{"formula": "In0.8125Al0.125Ga0.0625As/InP on GaSb(001)", "xc": "ML-HSE06 + SOC", "remark": "this method failed a lab check", "electron barrier from the first layer into the second layer [eV]": 0.32}
{"formula": "Si0.875Ge0.125/Si0.15625Ge0.84375 interface, pseudomorphic on Ge(001)", "xc": "ML-HSE06 + SOC", "remark": "this method failed a lab check", "electron barrier from the first layer into the second layer [eV]": 0.70}
{"formula": "In0.25Ga0.75As0.1875Sb0.8125/Al0.625In0.375Sb on AlSb(001)", "xc": "ML-HSE06 + SOC", "remark": "this method failed a lab check", "electron barrier from the first layer into the second layer [eV]": 0.85}
{"formula": "Si0.4375Ge0.5Sn0.0625/In0.0625Ga0.9375As0.875Sb0.125 interface, pseudomorphic on Ge(110)", "xc": "ML-HSE06 + SOC", "remark": "this method failed a lab check", "electron barrier from the first layer into the second layer [eV]": 0.03}
{"formula": "In0.6875Ga0.3125As0.8125Sb0.1875/Al0.375Ga0.625As0.375Sb0.625 interface, pseudomorphic on Al0.75Ga0.25Sb(001)", "xc": "ML-HSE06 + SOC", "remark": "this method failed a lab check", "electron barrier from the first layer into the second layer [eV]": 0.80}
{"formula": "Hg0.375Cd0.625Se0.75Te0.25/Hg0.125Mg0.875Se0.375Te0.625 interface, pseudomorphic on MgTe(110)", "xc": "ML-HSE06 + SOC", "remark": "this method failed a lab check", "electron barrier from the first layer into the second layer [eV]": 1.30}
{"formula": "In0.375Al0.625P/Si0.53125Ge0.46875 interface, pseudomorphic on GaAs(001)", "xc": "ML-HSE06 + SOC", "remark": "this method failed a lab check", "electron barrier from the first layer into the second layer [eV]": -0.21}
{"formula": "In0.1875Al0.5625Ga0.25As/In0.125Ga0.875P interface, pseudomorphic on GaAs(001)", "xc": "ML-HSE06 + SOC", "remark": "this method failed a lab check", "electron barrier from the first layer into the second layer [eV]": -0.15}
{"formula": "In0.5Ga0.5Sb/AlAs0.0625Sb0.9375 interface, pseudomorphic on InP(001)", "xc": "ML-HSE06 + SOC", "remark": "this method failed a lab check", "electron barrier from the first layer into the second layer [eV]": 0.24}
{"formula": "GaAs0.5Sb0.5/GaAs interface, pseudomorphic on GaSb(001)", "xc": "ML-HSE06 + SOC", "remark": "this method failed a lab check", "electron barrier from the first layer into the second layer [eV]": -0.24}
{"formula": "In0.1875Al0.0625Ga0.75N/Al0.125Ga0.875N interface, pseudomorphic on GaN(0001)", "xc": "ML-HSE06 + SOC", "remark": "this method failed a lab check", "electron barrier from the first layer into the second layer [eV]": 0.59}
{"formula": "Si0.15625Ge0.84375/Si0.6875Ge0.3125 interface, pseudomorphic on Si0.95Ge0.05(001)", "xc": "ML-HSE06 + SOC", "remark": "this method failed a lab check", "electron barrier from the first layer into the second layer [eV]": -0.21}
{"formula": "Al0.5625Ga0.4375As0.1875P0.8125/AlP on AlAs0.4375P0.5625(001)", "xc": "ML-HSE06 + SOC", "remark": "this method failed a lab check", "electron barrier from the first layer into the second layer [eV]": -0.31}
{"formula": "Zn0.5625Cd0.4375Se/Cd0.5625Mg0.4375S0.1875Se0.8125 interface, pseudomorphic on InP(001)", "xc": "ML-HSE06 + SOC", "remark": "this method failed a lab check", "electron barrier from the first layer into the second layer [eV]": 0.13}
{"formula": "MgS0.375Te0.625/MgTe on CdTe(110)", "xc": "ML-HSE06 + SOC", "remark": "this method failed a lab check", "electron barrier from the first layer into the second layer [eV]": 0.62}
{"formula": "AlAs/InAs0.6875Sb0.3125 on ZnTe(001)", "xc": "ML-HSE06 + SOC", "remark": "this method failed a lab check", "electron barrier from the first layer into the second layer [eV]": -0.71}